A fitted model's guesses for real and hypothetical materials (not first-principles results)

Calculations on fluorine on the selenium site (F$_\text{Se}$) in Mg$_4$PoSe$_3$ (space group P$\bar{3}$m1, #164) with an ML model of the study of a defect (r²SCAN, against HSE06's band edges) (remark: further charges may be stable) yield a defect's formation energy in mid-gap, under the growth that favours it of 0.92 eV. With an ML model of the study of a defect (r²SCAN, against HSE06's band edges, with one trapped carrier's self-interaction removed), we obtain for the hydrogen interstitial (H$_\text{i}$) in niobia (space group C2/c, #15) (remark: further charges may be stable) a defect's formation energy in mid-gap, under the growth that favours it of -0.60 eV. With ML-r²SCAN+rVV10 with HSE06 band edges, we obtain for antisite mercury on the sulfur sublattice (Hg$_\text{S}$) in mercuric sulfide (space group P3$_2$21, #154) (at the chemical potential limit most favorable to the defect) (remark: further charges may be stable) a formation energy with Fermi level in mid gap of 1.10 eV. Calculations on antisite germanium on the zirconium sublattice (Ge$_\text{Zr}$) in Zr$_3$GeO$_8$ (space group I$\bar{4}$2m, #121) (at the chemical potential limit most favorable to the defect) with ML-r²SCAN with HSE06 band edges (remark: further charges may be stable) yield a formation energy with Fermi level in mid gap of 0.65 eV. With ML-r²SCAN+rVV10 with HSE06 band edges, we obtain for a Be monovacancy in Ag2BeSiTe4 (space group I-42m, tetragonal) (under the most favorable growth conditions for the defect) (remark: further charges may be stable) a formation energy with Fermi level in mid gap of 0.02 eV. With an ML model of the study of a defect (r²SCAN+rVV10, against HSE06's band edges), we obtain for the hydrogen interstitial (H$_\text{i}$) in AuAgSe (space group Pnma, #62) (remark: further charges may be stable) a defect's formation energy in mid-gap, under the growth that favours it of 1.53 eV. With ML-r²SCAN with HSE06 band edges, we obtain for terbium on the aluminum site (Tb$_\text{Al}$) in AlInCu$_2$S$_4$ (space group I$\bar{4}$, #82) (at the chemical potential limit most favorable to the defect) (remark: further charges may be stable) a formation energy with Fermi level in mid gap of 1.18 eV. With ML-r²SCAN with HSE06 band edges, we obtain for manganese on the strontium site (Mn$_\text{Sr}$) in strontium cyanamide (space group R$\bar{3}$m, #166) (at the chemical potential limit most favorable to the defect) (remark: further charges may be stable) a formation energy with Fermi level in mid gap of 1.75 eV. Calculations on titanium on the beryllium site (Ti$_\text{Be}$) in In$_2$BePo$_4$ (space group I$\bar{4}$, #82) (at the chemical potential limit most favorable to the defect) with ML-r²SCAN+rVV10 with HSE06 band edges (remark: further charges may be stable) yield a formation energy with Fermi level in mid gap of 1.00 eV. Calculations on gold on the lithium site (Au$_\text{Li}$) in half-Heusler AlLiGe (at the chemical potential limit most favorable to the defect) with ML-r²SCAN with HSE06 band edges (remark: further charges may be stable) yield a formation energy with Fermi level in mid gap of 0.94 eV. With ML-r²SCAN+rVV10 with HSE06 band edges, we obtain for a vacancy on the oxygen sublattice (V$_\text{O}$) in Sb$_4$O$_3$S$_3$ (space group P2$_1$/m, #11) (at the chemical potential limit most favorable to the defect) (remark: further charges may be stable) a formation energy with Fermi level in mid gap of 0.89 eV. With ML-r²SCAN+rVV10 with HSE06 band edges, we obtain for a vacancy on the indium sublattice (V$_\text{In}$) in AlInSe$_3$ (space group Cc, #9) (at the chemical potential limit most favorable to the defect) (remark: further charges may be stable) a formation energy with Fermi level in mid gap of 1.43 eV. With ML-r²SCAN with HSE06 band edges, we obtain for praseodymium on the magnesium site (Pr$_\text{Mg}$) in SnMg$_2$SiP$_4$ (space group I$\bar{4}$, #82) (at the chemical potential limit most favorable to the defect) (remark: further charges may be stable) a formation energy with Fermi level in mid gap of 1.64 eV. Calculations on nitrogen on the oxygen site (N$_\text{O}$) in SnTi$_2$O$_6$ (space group P$\bar{3}$1m, #162) with an ML model of the study of a defect (r²SCAN, against HSE06's band edges) (remark: further charges may be stable) yield a defect's formation energy in mid-gap, under the growth that favours it of 2.85 eV. Calculations on fluorine on the tellurium site (F$_\text{Te}$) in HfCu$_2$Te$_2$Se (space group C2/m, #12) (at the chemical potential limit most favorable to the defect) with ML-r²SCAN with HSE06 band edges (remark: further charges may be stable) yield a formation energy with Fermi level in mid gap of 1.99 eV. With ML-r²SCAN with HSE06 band edges, we obtain for P on S's site in LaCuOS (space group P4/nmm) (in the growth that favours it most) (remark: further charges may be stable) a formation energy with Fermi level in mid gap of 1.22 eV.